Estimated by a model fitted to DFT

Ga1 N1, F at an interstitial site complexed with an As-for-N substitution
functional: ML-predicted HSE06 hybrid DFT
binding energy (Fermi level in the middle of the gap, positive if bound): 0.16 eV